Machine-learning estimates, not calculations

I4/mmm TiGa3(001) on Im-3m Li(100) / ML-predicted r²SCAN+rVV10 / W_sep: 2.09 J m-2
tetragonal Hf5Te4(110) deposited on cubic PdCu3(100) / ML-predicted r²SCAN+rVV10 / W_sep: 2.15 J m-2
fcc Cu(100) deposited on cubic Sc2O3(100) / ML-predicted r²SCAN+rVV10 (remark: this method failed a lab check: work of separation) / W_sep: 1.15 J m-2
orthorhombic YSi(001) deposited on cubic NaCl(110) / ML-predicted r²SCAN+rVV10 (remark: this method failed a lab check: work of separation) / W_sep: 0.66 J m-2
L10 NbIr(110) deposited on bcc Cr(110) / ML-predicted r²SCAN+rVV10 / W_sep: 4.75 J m-2
interface between TiAl(101) and PbO(001) (litharge structure) / ML-predicted r²SCAN+rVV10 (remark: this method failed a lab check: a work of adhesion's change between two substrates) / W_sep: 0.59 J m-2
I41/a SrAu2O4(110) on Cc Cu2GeSe3(010) / ML-predicted r²SCAN+rVV10 / W_sep: 1.6 J m-2
hexagonal MoC(11-20) deposited on Chevrel-phase Mo3Te4(01-12) / ML-predicted r²SCAN+rVV10 / W_sep: 1.66 J m-2
Pm-3m ThRh3(110) on F-43m GaAs(110) / ML-predicted r²SCAN+rVV10 (remark: this method failed a lab check: work of separation) / W_sep: 3.35 J m-2
hexagonal Nb5N6(10-10) deposited on fcc Cu(100) / ML-predicted r²SCAN+rVV10 / W_sep: 3.39 J m-2
cubic Ge(110) deposited on tetragonal AgLaOS(001) / ML-predicted r²SCAN+rVV10 / W_sep: 1.29 J m-2
hexagonal Sm(0001) deposited on trigonal Sb2Te(0001) / ML-predicted r²SCAN+rVV10 / W_sep: 1.86 J m-2